Surrogate-model predictions

1. Pm-3m AuZn (111)/Pa-3 FeS2 (100) stack: ML-predicted r²SCAN+rVV10 (remark: this method failed a lab check: work of separation) work of interfacial separation 1.19 J m-2
2. Fm-3m LiF (100)/F-43m VFeSb (110) stack: ML-predicted r²SCAN+rVV10 work of interfacial separation 0.37 J m-2
3. Pm-3m HfIr3 (100)/Pm-3n Cr3Si (100) stack: ML-predicted r²SCAN+rVV10 work of interfacial separation 5.45 J m-2
4. Pm-3m SmRh (111)/Pm-3m VTc (111) stack: ML-predicted r²SCAN+rVV10 work of interfacial separation 4.06 J m-2
5. P63/mmc MnBi(10-10) on Pnma Ir2Si(010): ML-predicted r²SCAN+rVV10 work of interfacial separation 2.35 J m-2
6. P42/mnm TaO2 (100)/Pnnm Pd2B (010) stack: ML-predicted r²SCAN+rVV10 work of interfacial separation 1.01 J m-2
7. AgMg (110)/SrF2 (110) (fluorite type): ML-predicted r²SCAN+rVV10 (remark: this method failed a lab check: a work of adhesion's change between two substrates) work of separation (WoS) 0.54 J m-2
8. F-43m NiMnSb (100)/Cmcm YGe3 (001) stack: ML-predicted r²SCAN+rVV10 work of interfacial separation 2.61 J m-2